Machine-learning estimates, not calculations

Formula, Space group, Case, Functional, Remark, Result
wurtzite AlN, P63mc, barium–scandium defect pair (Ba_Al–Sc_Al), surrogate HSE06, shallow levels aren't counted, acceptor ionization energy (−1/0) 1.6 eV
bixbyite In2O3, Ia-3, Be on In's site next to a vacancy of In, estimated HSE06, shallow levels aren't counted, (0/+1) level relative to the valence band maximum 1.1 eV
wurtzite BeO, P63mc, "hafnium diffusing interstitially, net charge +4", estimated HSE06, -, migration barrier 3.02 eV
GaN, P63mc, "H migration by the interstitial mechanism, wurtzite, charge -1", estimated HSE06, -, migration barrier 1.72 eV
c-Si, -, palladium–manganese defect pair (Pd_Si–Mn_i), estimated HSE06, shallow levels aren't counted, (+1/+2) level's depth below the conduction band minimum 1.1 eV
zincite (ZnO), -, nickel–silicon defect pair (Ni_Zn–Si_O), ML-estimated HSE06, -, binding energy (isolated defects minus complex) for neutral pair from neutral constituents 0.7 eV
sapphire (Al2O3), -, gallium–tungsten defect pair (Ga_Al–W_Al), surrogate HSE06, -, binding energy (isolated defects minus complex) for Ga_Al (q = 0) + W_Al (q = -1) → (Ga_Al-W_Al) (q = -1) 0.13 eV
HfZrO4, Pc, "titanium–tungsten defect pair (Ti_Zr–W_Hf), long-range-ordered alloy", ML-estimated HSE06, shallow levels aren't counted, (−4/−2) level relative to the valence band maximum 5.09 eV
α-quartz SiO2, P3221, P on O's site next to interstitial O, ML-estimated HSE06, -, binding energy (isolated defects minus complex) for P_O (q = +2) + O_i (q = +1) → (P_O-O_i) (q = +3) 5.05 eV
cubic diamond (C), -, gallium–magnesium defect pair (Ga_C–Mg_C), ML-HSE06, -, binding energy (isolated defects minus complex) for Fermi energy at the conduction band edge -1.68 eV
MgO, Fm-3m, "Ag migration by the interstitial mechanism, rock-salt, charge +2", ML-r²SCAN, -, migration barrier 0.87 eV
monoclinic HfO2, P21/c, Te on O's site next to interstitial F, ML-HSE06, shallow levels aren't counted, (+5/+6) level relative to the valence band maximum 0.2 eV